Estimates for ideal, clean interfaces

- Ta2Ni(110) deposited on Ni2Si(100): surrogate r²SCAN+rVV10 ideal work of separation (W_sep) 5.07 J/m2
- LaGa2(0001) deposited on NiSb(10-11): surrogate r²SCAN+rVV10 ideal work of separation (W_sep) 2.66 J/m2
- cubic TaN(100) deposited on Ti9Se2(100): surrogate r²SCAN+rVV10 ideal work of separation (W_sep) 3.81 J/m2
- NbSi2(10-10) deposited on BAsO4(100): surrogate r²SCAN+rVV10 (remark: this method failed a lab check: work of separation) ideal work of separation (W_sep) 1.86 J/m2
- Fe(100) deposited on KZnF3(100): surrogate r²SCAN+rVV10 (remark: this method failed a lab check: work of separation) ideal work of separation (W_sep) 1.69 J/m2
- TbHg(111) deposited on VRh3(111): surrogate r²SCAN+rVV10 ideal work of separation (W_sep) 3.47 J/m2
- C2/m NbAs2(001) on Pnma GeSe(100): surrogate r²SCAN+rVV10 (remark: this method failed a lab check: work of separation) ideal work of separation (W_sep) 1.72 J/m2
- CuAu3(110) deposited on Cs(110): surrogate r²SCAN+rVV10 ideal work of separation (W_sep) 1.24 J/m2
- Au(110) deposited on CsH(110): surrogate r²SCAN+rVV10 (remark: this method failed a lab check: work of separation) ideal work of separation (W_sep) 1.2 J/m2
- Zr2Si(101) deposited on Mg2Sn(111): surrogate r²SCAN+rVV10 (remark: this method failed a lab check: work of separation) ideal work of separation (W_sep) 1.83 J/m2
- LaCuO3(01-12) deposited on cubic ZnS(100): surrogate r²SCAN+rVV10 (remark: this method failed a lab check: work of separation) ideal work of separation (W_sep) 1.41 J/m2
- Ru(0001) deposited on NdOCl(001): surrogate r²SCAN+rVV10 (remark: this method failed a lab check: work of separation) ideal work of separation (W_sep) 0.65 J/m2
- R-3m Bi(0001) on P6/mmm ThNi2(0001): surrogate r²SCAN+rVV10 ideal work of separation (W_sep) 1.94 J/m2
- Mo3Ge(100) deposited on Ni3B(001): surrogate r²SCAN+rVV10 ideal work of separation (W_sep) 4.79 J/m2
- MnPd(001) deposited on Cu6Sn5(001): surrogate r²SCAN+rVV10 ideal work of separation (W_sep) 2.96 J/m2
- P-3m1 HfSe2(0001) on P42/mnm SnO2(101): surrogate r²SCAN+rVV10 ideal work of separation (W_sep) 0.31 J/m2